{"formula": "BiInAu2", "sg": "R-3m", "xc": "ML-r²SCAN", "ΔEf [eV per atom]": -0.08}
{"formula": "AlB4S2H4Cl3", "sg": "C2/c", "xc": "ML-r2SCAN+rVV10", "ΔEf [eV per atom]": -0.64}